Rough figures, taken from calculations and perturbed at random

1. Hf0.5Zr0.5O2 in hafnia's polar orthorhombic form, with Hf and Zr in alternate (001) planes, La on Zr's site next to interstitial H: approximate HSE06 (remark: the host may rearrange around La_Zr–H_i(+2); the host may rearrange around La_Zr(+1)) complex binding energy, La_Zr(+1) + H_i(+1) → La_Zr–H_i(+2) -0.05 eV
2. rutile SnO2, nearest-neighbour pair of F occupying one O site and a vacancy left by a missing O atom: approximate HSE06 defect-pair binding energy for F_O(+1) + v_O(+2) → F_O–v_O(+3) -0.73 eV
3. monoclinic ZrO2 in P21/c, Ga occupying one Zr site and the Ta_Zr substitutional defect on neighbouring sites: approximate HSE06 (remark: some electrons of Ga_Zr–Ta_Zr(-3) may be the host's own) binding energy (positive if they attract) (Ga_Zr(-1) + Ta_Zr(0) + 2 e⁻ → Ga_Zr–Ta_Zr(-3)) 0.26 eV
4. tetragonal SrTiO3, complex of a vacancy on the Ti sublattice and the F-on-O substitution at nearest-neighbour separation: approximate HSE06 (remark: sensitive to the host's soft mode; the perfect host can distort, which the reference lacks; the host may rearrange around F_O–v_Ti(0); F_O–v_Ti can rearrange into a lower defect; the host may rearrange around v_Ti(0); v_Ti can rearrange into a lower defect) binding energy (positive if they attract) (between neutral defects) 2.63 eV
5. crystalline InGaZnO4, with Ga and Zn ordered in rows, aluminum atom occupying a gallium site next to a fluorine atom at an interstitial site: approximate HSE06 (remark: Al_Ga–F_i can rearrange into a lower defect; F_i can rearrange into a lower defect) binding energy associated with Al_Ga(0) + F_i(+2) → Al_Ga–F_i(+2) -0.27 eV
6. alpha-Al2O3, substitutional Ca on the Al sublattice next to Si replacing an Al atom: approximate HSE06 complex binding energy, Ca_Al(-1) + Si_Al(+1) → Ca_Al–Si_Al(0) 0.27 eV
7. wurtzite AlN, nearest-neighbour pair of Y on the Al sublattice and a vacancy on the N sublattice: approximate HSE06 binding energy for Y_Al(0) + v_N(0) → Y_Al–v_N(0) 1.7 eV
8. wurtzite GaN, O at a site normally held by N immediately neighbouring the F interstitial: approximate HSE06 (remark: F_i can rearrange into a lower defect) complex binding energy with E_F at mid-gap 0.97 eV
9. bixbyite In2O3 in Ia-3, Ti_In-O_i complex: approximate HSE06 energy released by the reaction Ti_In(+1) + O_i(+1) → Ti_In–O_i(+2) 0.38 eV
10. monoclinic HfO2, Sr on Hf's site next to Y on Hf's site: approximate HSE06 (remark: the host may rearrange around Sr_Hf–Y_Hf(0); the host may rearrange around Sr_Hf(+1)) charge-conserving binding energy for Sr_Hf(+1) + Y_Hf(-1) → Sr_Hf–Y_Hf(0) 0.5 eV
11. α-SnO, Na on Sn's site next to a vacancy of Sn: approximate HSE06 binding energy when E_F lies at mid-gap -0.09 eV
12. 3C-SiC in F-43m, B_C-H_i pair: approximate HSE06 binding energy (positive if they attract) (B_C(0) + H_i(+1) → B_C–H_i(+1)) 1.09 eV
13. diamond cubic Si, nearest-neighbour configuration of substitutional Ge on the Si site and the Si_i defect: approximate HSE06 binding energy with the Fermi level at the valence band's top -0.03 eV
14. cubic BN, C_B-Si_B complex: approximate HSE06 stabilization energy of the pair in C_B(-1) + Si_B(+1) → C_B–Si_B(0) 1.5 eV
15. zinc-blende BAs, complex of Si substituting for As and a vacant B site: approximate HSE06 binding energy of the complex formed via Si_As(-1) + v_B(0) → Si_As–v_B(-1) 0.49 eV
16. alpha-quartz GeO2, nearest-neighbor pair of silicon on the germanium site and substitutional hafnium on the germanium sublattice: approximate HSE06 reaction energy gain for Hf_Ge(0) + Si_Ge(0) → Hf_Ge–Si_Ge(0) 0.36 eV